A fitted model's guesses for real and hypothetical materials:

Compound  Symmetry  Theory  Remark  Result
CuGe<sub>2</sub>O<sub>6</sub>Ra (010) surface  C2/c  ML-r2SCAN  -  surface energy 0.7 J/m2
Ti8ZnGa7Pt8  C2221  ML-r²SCAN, from the Fermi surface  -  mean plasma frequency 1.7 eV
Ti<sub>0.8</sub>Hf<sub>0.2</sub>O<sub>2</sub> on a GaN substrate  -  ML-r²SCAN with hybrid band edges  a learned potential made the glass; this method failed a lab check  electron barrier 0.7 eV
As<sub>2</sub>Ga<sub>2</sub>Zn  Pmm2  ML-r²SCAN+rVV10  -  plasma frequency 1.8 eV